Compound & Space group & Functional & Remark & Predicted energy gap [eV] \\
\hline
PdMo$_2$Zn$_2$MgO$_8$ & P$\bar{1}$ & ML-r2SCAN meta-GGA & - & 0.61 \\
PdCuInZn$_5$Ce & I23 & ML-r2SCAN meta-GGA & - & 0.00 \\
Zn$_5$CuTi$_4$ & P4/mmm & ML-r2SCAN meta-GGA & - & 0.00 \\
CdPb$_2$Br$_6$ & P$\bar{3}$1m & ML-r2SCAN+rVV10 & - & 3.09 \\
Ta$_3$InS$_6$ & Cmc2$_1$ & ML-r2SCAN+rVV10 & - & 0.00 \\
HgTb$_2$Ge$_2$ & P4/mbm & ML-r2SCAN meta-GGA & 4f levels left out & 0.00 \\
Co$_2$Zn$_3$K$_5$Fr$_6$F$_{24}$ & P$\bar{1}$ & ML-r2SCAN+U & - & 0.91 \\
Hf7TaC8 & Fm-3m & ML-r2SCAN meta-GGA & - & 0.00 \\
CrIn$_3$F$_6$ & P4/mnc & ML-r2SCAN+U & - & 2.04 \\
Mo$_3$TiC$_3$ & Pmma & ML-r2SCAN meta-GGA & - & 0.00 \\
Ni$_2$YAs$_2$ & P4/nmm & ML-r2SCAN meta-GGA & - & 0.00 \\
IrZn$_3$Sc$_4$ & Im$\bar{3}$m & ML-r2SCAN meta-GGA & - & 0.00 \\
Sc3Zr(AsO4)4 & P1 & ML-r2SCAN meta-GGA & - & 0.82 \\
AlZnCaLa & F$\bar{4}$3m & ML-r2SCAN meta-GGA & - & 0.00 \\
AlClO$_3$F$_2$ & P6$_3$ & ML-r2SCAN meta-GGA & - & 5.49 \\
MoInTe$_3$ & Pm & ML-r2SCAN+rVV10 & - & 0.37 \\